Compound  Theory  Remark  Hole barrier from the first layer into the second [eV]
Al0.8125In0.1875As–Ga0.625In0.375As heterointerface, (110) orientation, at the in-plane lattice constant of InP  ML-HSE06 with spin–orbit coupling  this method failed a lab check  -0.39
Al0.9375In0.0625As–In0.625Al0.3125Ga0.0625P heterointerface, (001) orientation, at the in-plane lattice constant of ZnSe  ML-HSE06 with spin–orbit coupling  this method failed a lab check  0.12
In0.5625Al0.4375As0.75Sb0.25–Ga0.75In0.25Sb heterointerface, (110) orientation, at the in-plane lattice constant of InAs  ML-HSE06 with spin–orbit coupling  this method failed a lab check  -0.71
Cd0.6875Zn0.3125S–In0.625Ga0.375As0.625Sb0.375 heterointerface, (001) orientation, at the in-plane lattice constant of GaAs  ML-HSE06 with spin–orbit coupling  this method failed a lab check  -2.10
In0.125Al0.3125Ga0.5625As–Al0.625In0.375P heterointerface, (110) orientation, at the in-plane lattice constant of Si0.5Ge0.5  ML-HSE06 with spin–orbit coupling  this method failed a lab check  0.77
In0.5Al0.3125Ga0.1875As/In0.3125Ga0.6875As on GaP0.5Sb0.5(001)  ML-HSE06 with spin–orbit coupling  this method failed a lab check  -0.13
Ga0.3125Al0.6875As–Zn0.0625Mg0.9375Se0.5Te0.5 heterointerface, (001) orientation, at the in-plane lattice constant of In0.25Ga0.75As  ML-HSE06 with spin–orbit coupling  this method failed a lab check  0.50
CdS/In0.8125Ga0.1875P on GaAs(001)  ML-HSE06 with spin–orbit coupling  this method failed a lab check  -0.95
In0.25Ga0.75As0.125Sb0.875–InAs heterointerface, (001) orientation, at the in-plane lattice constant of InP  ML-HSE06 with spin–orbit coupling  this method failed a lab check  0.71
InP–In0.3125Al0.0625Ga0.625As heterointerface, (001) orientation, at the in-plane lattice constant of InP  ML-HSE06 with spin–orbit coupling  this method failed a lab check  -0.48
GaSb0.1875As0.8125–Al0.3125Ga0.6875As0.4375Sb0.5625 heterointerface, (001) orientation, at the in-plane lattice constant of In0.5Ga0.5As  ML-HSE06 with spin–orbit coupling  this method failed a lab check  -0.05
In0.75Al0.25P0.9375Sb0.0625–GaP0.875As0.125 heterointerface, (001) orientation, at the in-plane lattice constant of GaP  ML-HSE06 with spin–orbit coupling  this method failed a lab check  0.39
In0.125Al0.1875Ga0.6875As–Al0.5In0.5As heterointerface, (001) orientation, at the in-plane lattice constant of GaAs  ML-HSE06 with spin–orbit coupling  this method failed a lab check  0.06
Ge0.40625Si0.59375–GaP0.375As0.625 heterointerface, (110) orientation, at the in-plane lattice constant of Ge  ML-HSE06 with spin–orbit coupling  this method failed a lab check  0.30
MgS–In0.8125Al0.0625Ga0.125Sb heterointerface, (110) orientation, at the in-plane lattice constant of Ge  ML-HSE06 with spin–orbit coupling  this method failed a lab check  -2.49
Zn0.375Cd0.625Se/GaAs on InP(001)  ML-HSE06 with spin–orbit coupling  this method failed a lab check  -0.94
In0.125Al0.8125Ga0.0625Sb/GaSb on InP(110)  ML-HSE06 with spin–orbit coupling  this method failed a lab check  -0.29
Ga0.25In0.75As–Al0.5In0.5P heterointerface, (110) orientation, at the in-plane lattice constant of MgS0.5Se0.5  ML-HSE06 with spin–orbit coupling  this method failed a lab check  0.90
GaP0.3125As0.6875–In0.3125Ga0.6875As0.625P0.375 heterointerface, (001) orientation, at the in-plane lattice constant of InP  ML-HSE06 with spin–orbit coupling  this method failed a lab check  0.12
In0.0625Al0.6875Ga0.25Sb–GaSb heterointerface, (001) orientation, at the in-plane lattice constant of GaSb  ML-HSE06 with spin–orbit coupling  this method failed a lab check  -0.28
CdTe0.4375S0.5625–Zn0.3125Cd0.6875Se0.9375Te0.0625 heterointerface, (001) orientation, at the in-plane lattice constant of GaSb  ML-HSE06 with spin–orbit coupling  this method failed a lab check  0.17
In0.625Al0.375As0.5625Sb0.4375–AlSb0.6875As0.3125 heterointerface, (001) orientation, at the in-plane lattice constant of In0.0625Ga0.9375Sb  ML-HSE06 with spin–orbit coupling  this method failed a lab check  0.06
MgSe0.0625S0.9375–Ga0.4375Al0.5625P heterointerface, (001) orientation, at the in-plane lattice constant of GaP  ML-HSE06 with spin–orbit coupling  this method failed a lab check  -1.63
In0.6875Ga0.3125As0.1875P0.8125/InP on GaAs(001)  ML-HSE06 with spin–orbit coupling  this method failed a lab check  0.04